# Approximate values from a learned model for known or invented materials

At the ML-r2SCANh level, ScGa7N8 (Cm) shows a formation energy of -0.80 eV per atom.

According to ML-r2SCAN+rVV10, non-crystalline Hf0.32Ti0.29Nb0.25La0.14O2.055 (remark: a learned potential made the glass) has a Young's modulus of 109 GPa.

According to ML-r2SCAN+rVV10, Rb6Na4Sn6W4O23 (Pnma) has an electron effective mass of 2.29 electron masses.

At the ML-r2SCAN meta-GGA level, a-Fe0.81Al0.11Ni0.08 (remark: a learned potential made the glass) shows a density of 7.22 g/cm³.